Machine-learning estimates, not calculations

{"compound": "W(100) [Im-3m] on a cubic Pd(100) substrate", "method": "ML-estimated r2SCAN+rVV10", "work of separation [J m⁻²]": 5.36}
{"compound": "cubic Ti3InN(100) on a tetragonal Ta2B(001) substrate", "method": "ML-estimated r2SCAN+rVV10", "work of separation [J m⁻²]": 4.83}
{"compound": "cubic LaNi2(100) on a tetragonal TiAl3(001) substrate", "method": "ML-estimated r2SCAN+rVV10", "work of separation [J m⁻²]": 3.62}
{"compound": "Pnnm Pd2B(101) on Pmc21 AlInN2(100) [wurtzite (11-20)]", "method": "ML-estimated r2SCAN+rVV10", "remark": "this method failed a lab check: work of separation", "work of separation [J m⁻²]": 2.09}
{"compound": "tetragonal FeGa3(001) on a cubic PbSe(100) substrate", "method": "ML-estimated r2SCAN+rVV10", "work of separation [J m⁻²]": 0.9}
{"compound": "Fm-3m Rb2Se(110) on Pm-3m BaSnO3(110)", "method": "ML-estimated r2SCAN+rVV10", "work of separation [J m⁻²]": 0.91}
{"compound": "rhombohedral Ni3C(11-23) on a tetragonal FeNi(101) substrate", "method": "ML-estimated r2SCAN+rVV10", "work of separation [J m⁻²]": 4.27}
{"compound": "cubic Bi4Ge3O12(100) on a tetragonal CaWO4(001) substrate", "method": "ML-estimated r2SCAN+rVV10", "work of separation [J m⁻²]": 1.03}
{"compound": "Cu3Au(111) coating on GaN(11−20) (wurtzite type)", "method": "ML-estimated r2SCAN+rVV10", "remark": "this method failed its lab check", "work of separation [J m⁻²]": 1.61}
{"compound": "NiAl(110) coating on HfSiO4(100) (zircon type)", "method": "ML-estimated r2SCAN+rVV10", "remark": "this method failed a lab check: a work of adhesion's change between two substrates", "work of separation [J m⁻²]": 0.82}
{"compound": "hexagonal Zr2InN(0001) on a tetragonal Bi2O2Se(112) substrate", "method": "ML-estimated r2SCAN+rVV10", "remark": "this method failed a lab check: work of separation", "work of separation [J m⁻²]": 4.14}
{"compound": "tetragonal Mo2B(101) on an orthorhombic NbB(001) substrate", "method": "ML-estimated r2SCAN+rVV10", "work of separation [J m⁻²]": 5.18}
{"compound": "TiO2(101) [I41/amd] on a tetragonal CdSnAs2(110) substrate", "method": "ML-estimated r2SCAN+rVV10", "work of separation [J m⁻²]": 0.3}
{"compound": "tetragonal MgSb2O6(100) on a tetragonal Ba2ZnN2(001) substrate", "method": "ML-estimated r2SCAN+rVV10", "work of separation [J m⁻²]": 1.21}
{"compound": "rhombohedral Ni3C(01-12) on an orthorhombic TiGe2(001) substrate", "method": "ML-estimated r2SCAN+rVV10", "work of separation [J m⁻²]": 4.42}
{"compound": "Fm-3m Ir(111) on P42/mnm TiO2(101)", "method": "ML-estimated r2SCAN+rVV10", "remark": "this method failed a lab check: work of separation", "work of separation [J m⁻²]": 1.73}
{"compound": "cubic Co2MnGa(100) on a tetragonal LaCuOSe(102) substrate", "method": "ML-estimated r2SCAN+rVV10", "remark": "this method failed a lab check: work of separation", "work of separation [J m⁻²]": 1.94}
{"compound": "hexagonal Ta4AlC3(0001) on a hexagonal Ta5N6(0001) substrate", "method": "ML-estimated r2SCAN+rVV10", "work of separation [J m⁻²]": 3.07}
{"compound": "Fm-3m K2Te(111) on Pm-3m BaSnO3(100)", "method": "ML-estimated r2SCAN+rVV10", "work of separation [J m⁻²]": 0.84}
{"compound": "rhombohedral Mo3Te4(10-11) on a tetragonal MoB(001) substrate", "method": "ML-estimated r2SCAN+rVV10", "work of separation [J m⁻²]": 1.36}
{"compound": "hexagonal Mg(0001) on an orthorhombic Zn2PN3(100) substrate", "method": "ML-estimated r2SCAN+rVV10", "remark": "this method failed a lab check: work of separation", "work of separation [J m⁻²]": 1.3}
{"compound": "Hf(0001) on O-ended PtCoO2(01−11) (delafossite structure)", "method": "ML-estimated r2SCAN+rVV10", "remark": "this method has passed no lab check, and failed one on pairs that react", "work of separation [J m⁻²]": 5.38}
{"compound": "I4/mmm SrGa4(101) on Pm-3m RuAl(110)", "method": "ML-estimated r2SCAN+rVV10", "work of separation [J m⁻²]": 3.18}
{"compound": "orthorhombic ScSi(010) on a GaSe(0001) [P-6m2] substrate", "method": "ML-estimated r2SCAN+rVV10", "remark": "this method failed a lab check: work of separation", "work of separation [J m⁻²]": 0.72}